Approximate values: calculated results with some random noise added.

For the triclinic Fe3Al2Si3(001)/rhombohedral CaGa2As2(11-20) interface, approximate r²SCAN+rVV10 with HSE06 band edges gives the valence band offset (Fe3Al2Si3 relative to CaGa2As2) as about -0.68 eV.
In this work, the Eb (positive if bound) for Mg_Sc^- + v_O^+ → (Mg_Sc-v_O)^0 for v_O–Mg_Sc in C-type Sc2O3 at the approximate hybrid DFT (HSE06) level is about 0.2 eV.
The approximate hybrid DFT (HSE06) donor level (+/0) below Ec for N_O–Mg_Zr in baddeleyite (ZrO2) is about 2.8 eV.
Approximate hybrid DFT (HSE06) transition level (2+/0) below Ec for O_As–O_As in GaAs (remark: the host may rearrange around O_As–O_As(0)): 1.07 eV.
Property: electron Schottky barrier shift ΔφBn; system: P in a void on the film side of the a-Ti0.50(Si,Ge)0.50/Si0.5Ge0.5 interface (sample 14, site 1, coordinated by 1 Ti, 2 Ge and 4 Si); approximate r²SCAN (VASP, unrelaxed, k points: 2) value: about -0.19 eV.
We consider the GaAs/AlPSb (Sb fraction 0.3125) heterojunction, coherently strained to (110)-oriented GaAs, for which the approximate HSE06 with spin–orbit coupling conduction band offset (AlP0.6875Sb0.3125 relative to GaAs) is about 0.1 eV.
The upper limit of the migration energy for three-dimensional diffusion that approximate DFT (r2SCAN) assigns to Be migration by the vacancy mechanism in Al2O3 (C2/m, θ-phase, on Al's site, paired with a vacancy of Al, charge -4) (remark: The guest and the vacancy have formal charges of one sign, so they may repel, and be kept together only by the definition) is 3.47 eV.
Using approximate hybrid DFT (HSE06), we find that the impurity transfer energy from bulk InP to bulk In0.5Ga0.5As for a substitutional Sn impurity (Ga or In site) at the In0.5Ga0.5As/InP(001) interface (1.43×10¹⁴/cm²) is about -0.32 eV.
